Surrogate-model predictions for possibly hypothetical materials (not simulated directly):

ML-DFT (r2SCAN) run on ZrVSi on 3C-SiC(001) finished: interfacial energy = 2.0 J/m²
ML-DFT (r2SCAN) run on zirconium carbide contact on cadmium selenide (000-1) finished: interfacial energy = -0.2 J/m²
ML-DFT (r2SCAN) run on ruthenium dioxide contact on 4H-SiC(000-1) finished: interfacial energy = -3.5 J/m²
ML-DFT (r2SCAN) run on trinickel silicide contact on CdZnTe2(001) finished: interfacial energy = 1.4 J/m²